A fitted model's guesses for materials that may not exist

Fm-3m PbS(100) on I-4m2 KGa3(112) was studied in ML-r2SCAN+rVV10 with HSE06 band edges, where its valence band offset Ev(film) − Ev(substrate) equals -0.7 eV.
P4/nmm LaOBr(001) on Fm-3m MgSe(100) was studied in ML-r2SCAN+rVV10 with HSE06 band edges, where its valence band offset Ev(film) − Ev(substrate) equals -2.5 eV.
orthorhombic YAlO3(100) on top of cubic AlP(110) was studied in ML-r2SCAN+rVV10 with HSE06 band edges, where its valence band offset Ev(film) − Ev(substrate) equals -3.1 eV.
Within ML-r2SCAN+rVV10 with HSE06 band edges, orthorhombic CaSnO3(010) on top of rhombohedral Bi2Te3(0001) is found to have a valence band offset Ev(film) − Ev(substrate) of -1.6 eV.
Within ML-r2SCAN+rVV10 with HSE06 band edges, orthorhombic ScAlO3(001) on top of rhombohedral RbTbS2(10-14) (remark: 4f levels left out) is found to have a valence band offset Ev(film) − Ev(substrate) of -1.6 eV.
Fm-3m LiF(100) on Pmc21 AlInN2(010) [wurtzite (10-10)] was studied in ML-r2SCAN+rVV10 with HSE06 band edges, where its valence band offset Ev(film) − Ev(substrate) equals -4.4 eV.
Within ML-r2SCAN+rVV10 with HSE06 band edges, α-GaF3(10-14) on top of tetragonal InPS4(100), lattice match 2 is found to have a valence band offset Ev(film) − Ev(substrate) of -4.6 eV.
Within ML-r2SCAN+rVV10 with HSE06 band edges, rhombohedral RbSmS2(10-14) on top of cubic KBr(100) (remark: 4f levels left out) is found to have a valence band offset Ev(film) − Ev(substrate) of 1.6 eV.
Within ML-r2SCAN+rVV10 with HSE06 band edges, trigonal Nd2O2Se(01-11) on top of cubic Rb2SnCl6(111) (remark: 4f levels left out) is found to have a valence band offset Ev(film) − Ev(substrate) of 3.1 eV.
Within ML-r2SCAN+rVV10 with HSE06 band edges, Cmcm KCuO2(010) on Pm-3m SrTiO3(100) is found to have a valence band offset Ev(film) − Ev(substrate) of 0.1 eV.
hexagonal WSe2(0001) on top of cubic CaF2(110) was studied in ML-r2SCAN+rVV10 with HSE06 band edges, where its valence band offset Ev(film) − Ev(substrate) equals 3.9 eV.
Within ML-r2SCAN+rVV10 with HSE06 band edges, tetragonal SnO(001) on top of tetragonal WO3(001) is found to have a valence band offset Ev(film) − Ev(substrate) of 2.1 eV.
Within ML-r2SCAN+rVV10 with HSE06 band edges, monoclinic PbTi3O7(001) on top of cubic BN(110) is found to have a valence band offset Ev(film) − Ev(substrate) of -0.3 eV.
Pnma SrCO3(101) on Fd-3m C(110) was studied in ML-r2SCAN+rVV10 with HSE06 band edges, where its valence band offset Ev(film) − Ev(substrate) equals -1.3 eV.
trigonal CaMg2N2(0001) on top of orthorhombic Ca2SiO4(110) was studied in ML-r2SCAN+rVV10 with HSE06 band edges, where its valence band offset Ev(film) − Ev(substrate) equals 3.2 eV.
cubic InSb(110) on top of cubic GeTe(100) was studied in ML-r2SCAN+rVV10 with HSE06 band edges, where its valence band offset Ev(film) − Ev(substrate) equals -0.2 eV.
Within ML-r2SCAN+rVV10 with HSE06 band edges, SiO2(100) [P4_12_12] on top of pyrochlore-type La2Zr2O7(110) is found to have a valence band offset Ev(film) − Ev(substrate) of -1.2 eV.
Within ML-r2SCAN+rVV10 with HSE06 band edges, trigonal HfS2(0001) on top of monoclinic V2Se9(110) is found to have a valence band offset Ev(film) − Ev(substrate) of -0.8 eV.
Within ML-r2SCAN+rVV10 with HSE06 band edges, hexagonal Sr3GaN3(0001) on top of hexagonal BaAgP(11-20) is found to have a valence band offset Ev(film) − Ev(substrate) of -1.4 eV.
tetragonal ZnGa2Te4(100) on top of cubic SrZrO3(110) was studied in ML-r2SCAN+rVV10 with HSE06 band edges, where its valence band offset Ev(film) − Ev(substrate) equals 1.6 eV.
Cmm2 V2MoO8(010) on F-43m SiGe(110) was studied in ML-r2SCAN+rVV10 with HSE06 band edges, where its valence band offset Ev(film) − Ev(substrate) equals -1.6 eV.
Within ML-r2SCAN+rVV10 with HSE06 band edges, hexagonal GaN(11-20) on top of tetragonal WO3(001) is found to have a valence band offset Ev(film) − Ev(substrate) of 1.6 eV.
Within ML-r2SCAN+rVV10 with HSE06 band edges, orthorhombic BaPdS2(110) on top of hexagonal BN(0001), lattice match 2 is found to have a valence band offset Ev(film) − Ev(substrate) of 2.8 eV.
tetragonal TlInSe2(110) on top of orthorhombic GeAsSe(001) was studied in ML-r2SCAN+rVV10 with HSE06 band edges, where its valence band offset Ev(film) − Ev(substrate) equals 1.4 eV.
Within ML-r2SCAN+rVV10 with HSE06 band edges, Fm-3m NaCl(100) on F-43m LiAlSi(110), fit 2 is found to have a valence band offset Ev(film) − Ev(substrate) of -4.8 eV.
Within ML-r2SCAN+rVV10 with HSE06 band edges, Cc Cu2GeS3(010) on P4mm BaTiO3(110) is found to have a valence band offset Ev(film) − Ev(substrate) of 2.8 eV.
monoclinic HfS3(001) on top of cubic BeSe(110) was studied in ML-r2SCAN+rVV10 with HSE06 band edges, where its valence band offset Ev(film) − Ev(substrate) equals -0.4 eV.
Within ML-r2SCAN+rVV10 with HSE06 band edges, cubic Cu3NbS4(100) on top of cubic CsAu(110), lattice match 3 is found to have a valence band offset Ev(film) − Ev(substrate) of -1.5 eV.
Within ML-r2SCAN+rVV10 with HSE06 band edges, hexagonal MoTe2(0001) on top of SiO2(101) [P4_12_12] is found to have a valence band offset Ev(film) − Ev(substrate) of 4.0 eV.
tetragonal ZnSnAs2(110) on top of cubic GaAs(110) was studied in ML-r2SCAN+rVV10 with HSE06 band edges, where its valence band offset Ev(film) − Ev(substrate) equals 0.0 eV.
cubic Mg3P2(110) on top of cubic ZnSe(110) was studied in ML-r2SCAN+rVV10 with HSE06 band edges, where its valence band offset Ev(film) − Ev(substrate) equals -0.1 eV.
Within ML-r2SCAN+rVV10 with HSE06 band edges, B3 BeTe(100) on top of tetragonal CuInSe2(110) is found to have a valence band offset Ev(film) − Ev(substrate) of 0.2 eV.